Pr<sub>2</sub>P<sub>4</sub>O<sub>13</sub> (space group No. 15); ML-r²SCAN+rVV10; volume 13.3 Å³ per atom
Sr<sub>2</sub>OsC<sub>10</sub> (strontium osmium carbide) (space group No. 55); ML-r²SCAN; volume 13.5 Å³ per atom